Machine-learning estimates, not calculations

crystal & theory & remark & work of separation [J/m²] \\
\hline
I4/mmm MoSi2(101) on I4/mcm CuAl2(110) & estimated r2SCAN+rVV10 & - & 2.99 \\
film of HfIr$_{3}$(100) on Bi(0001) & estimated r2SCAN+rVV10 & - & 2.72 \\
film of Zr(0001) on KSmS$_{2}$(10$\bar{1}$4) & estimated r2SCAN+rVV10 & this method failed a lab check: work of separation & 1.52 \\
film of MoGe$_{2}$(001) on SnF$_{3}$(111) & estimated r2SCAN+rVV10 & this method failed a lab check: work of separation & 1.36 \\
film of La$_{2}$SiO$_{5}$(100) on LiCl(100) & estimated r2SCAN+rVV10 & - & 0.78 \\
film of Ir$_{2}$Si(010) on FePt(100) & estimated r2SCAN+rVV10 & - & 4.47 \\
film of BaAg$_{2}$(011) on Pt(111) & estimated r2SCAN+rVV10 & - & 2.56 \\
I4/mmm NbPd3(001) on Pm-3m BaSnO3(100) & estimated r2SCAN+rVV10 & this method failed a lab check: work of separation & 2.76 \\
film of Ru(10$\bar{1}$1) on hexagonal GaN(10$\bar{1}$0) & estimated r2SCAN+rVV10 & this method failed a lab check: work of separation & 2.68 \\
film of LuPd(110) on LaTe(100) & estimated r2SCAN+rVV10 & - & 1.17 \\
film of TiSi(210) on TiGa$_{3}$(101) & estimated r2SCAN+rVV10 & - & 2.6 \\
film of V$_{2}$AlC(0001) on SrSb$_{2}$O$_{6}$(10$\bar{1}$1) & estimated r2SCAN+rVV10 & this method failed a lab check: work of separation & 3.39 \\
Ir(001) on B-ended MgB2(10−14) (aluminium diboride structure) & estimated r2SCAN+rVV10 & this method has passed no lab check, and failed one on pairs that react & 4.21 \\
film of SrTiO$_{3}$(100) on K$_{2}$MgH$_{4}$(001) & estimated r2SCAN+rVV10 & - & 1.73 \\
film of SrHg(110) on Hf$_{5}$Ge$_{3}$(10$\bar{1}$0) & estimated r2SCAN+rVV10 & - & 2.17 \\
P-6m2 WC(11-20) on R-3 ZnSnF6(01-12) & estimated r2SCAN+rVV10 & this method failed a lab check: work of separation & 1.33 \\
film of BaAg$_{2}$(011) on Ba$_{2}$MgWO$_{6}$(111) & estimated r2SCAN+rVV10 & this method failed a lab check: work of separation & 1.41 \\
film of Pd$_{7}$Se$_{4}$(110) on LaZn$_{5}$(10$\bar{1}$0) & estimated r2SCAN+rVV10 & - & 3.04 \\
film of Li(110) on Cu$_{3}$Au(110) & estimated r2SCAN+rVV10 & - & 2.46 \\
film of Mn$_{2}$Au(001) on YPd$_{3}$(110) & estimated r2SCAN+rVV10 & - & 3.3 \\
film of InSb(100) on Ca$_{3}$SiO(100) & estimated r2SCAN+rVV10 & - & 1.25 \\
P42/n Nb3Si(110) on P42/mnm TaO2(100) & estimated r2SCAN+rVV10 & - & 3.15 \\
film of C-type Pr$_{2}$O$_{3}$(110) on Cu$_{3}$TaSe$_{4}$(110) & estimated r2SCAN+rVV10 & - & 1.12 \\
film of PbBr$_{2}$(001) on ThO$_{2}$(111) & estimated r2SCAN+rVV10 & - & 0.36 \\